# ML estimates for possibly hypothetical materials (not first-principles results)

formula & symmetry & system & method & remark & result \\
\hline
a-HfO$_2$/Al$_3$Sr interface & - & - & ML-r2SCAN meta-GGA & a learned potential made the glass & W$_{sep}$ (unrelaxed) 1.9 J m-2 \\
Sc$_6$WO$_{12}$ & R-3, No. 148 & N$_\text{O}$ center, growth conditions most conducive to defect formation & ML-r²SCAN with HSE06 band edges & further charges may be stable & defect formation energy E^f for a mid-gap Fermi level 1.9 eV \\
Ra2CrSbS5 & Pnma & - & ML-r²SCAN+rVV10 & - & formation energy from the elements -1.5 eV per atom \\
MgHo2Fe & Fm-3m & - & ML-PBEsol+SOC & - & electron-phonon resistivity at 300 K 50 uOhm cm \\
La2InO2 & I4/mmm & - & ML-HSE06 hybrid DFT & - & formation energy from the elements -2.5 eV per atom \\
a-Ge$_{25}$Se$_{28}$S$_{47}$ & - & - & ML-r²SCAN with HSE06's shift & a learned potential made the glass; this method failed a lab check & predicted optical gap E$_{opt}$ from Tauc extrapolation 2.1 eV \\
amorphous Hf0.8La0.2O1.63N0.18 on GaN & - & - & ML-r²SCAN with hybrid band edges & a learned potential made the glass; this method failed a lab check & electron barrier height 1.6 eV \\
Sn impurity in Mo at T = 550 K & - & - & ML-r2SCAN meta-GGA & - & free energy of grain boundary segregation -0.9 eV \\
P42/mnm TaO2(101) on Fm-3m CeO2(110) & - & - & ML-r²SCAN+rVV10 with HSE06 band edges & this method failed a lab check & Schottky barrier height for electrons 0.7 eV \\
La$_2$CuZn & P4/mmm, No. 123 & - & ML-r2SCAN meta-GGA & - & formation energy from the elements -0.2 eV per atom \\
K$_4$Mn$_6$Ni$_7$O$_{18}$ & Pm, No. 6 & - & ML-HSE06 hybrid DFT & - & predicted band-gap energy 2.7 eV \\
gallium nitride (10-10) with a RhSn overlayer & - & - & ML-r²SCAN with HSE06 band edges & this method failed a lab check & Schottky barrier height for electrons 1.3 eV \\
monolayer bismuth oxyiodide in contact with titanium carbide (100) & - & - & ML-r²SCAN+rVV10 with HSE06 band edges & this method failed a lab check & Schottky barrier height for electrons -0.2 eV \\
KAgBa$_2$Ge$_4$Te & P-42m, No. 111 & - & ML-DD-r²SCANH with spin-orbit coupling & - & predicted band-gap energy 1.2 eV \\
Cs$_4$GaAlSb$_4$ & Pnma, No. 62 & (1 1 0) slab & ML-r2SCAN meta-GGA & - & surface formation energy 0.2 J m-2 \\
Bi & R-3m, No. 166 & single tungsten impurity atom & ML-r²SCAN+rVV10 & - & solution energy referenced to the solute's elemental chemical potential 4.0 eV \\
Ni(001) on WSi2(101) (molybdenum disilicide structure) & - & - & ML-r²SCAN+rVV10 & this method failed a lab check & interfacial cleavage energy 4.5 J m-2 \\
Na$_3$Sc$_2$V$_3$O$_{12}$ garnet & - & Vac$_\text{O}^{0}$ center, oxygen-rich environment & ML-r2SCAN meta-GGA & - & defect formation energy 5.4 eV \\
a-Al$_2$O$_3$/Re$_3$V interface, with 7 O/nm² at the interface & - & - & ML-r2SCAN meta-GGA & a learned potential made the glass; this method failed a lab check & effective work function 5.2 eV \\
KTaO3/SrHfO3 on SrTiO3(001) & - & - & an ML model of a dielectric-dependent hybrid+SOC & this method failed a lab check & VBO (KTaO$_3$ − SrHfO$_3$) 0.1 eV \\
BaCa$_2$H$_8$ & C2/m, No. 12 & - & ML-r2SCAN meta-GGA & - & m$_e$* 0.8 m₀ \\
Fr$_3$AmSb$_2$O$_6$ & P-3m1, No. 164 & - & ML-r2SCAN meta-GGA & - & formation energy from the elements -2.0 eV per atom \\
Sr$_3$V$_2$O$_7$ & Cm, No. 8 & - & ML-HSE06 hybrid DFT & - & high-frequency dielectric constant ε$_∞$ 4.9 \\
molybdenum diselenide (0001) grown on Ti$_3$AlN(110) & - & - & ML-r²SCAN+rVV10 & this method failed a lab check & work of separation (WoS) 2.0 J m-2 \\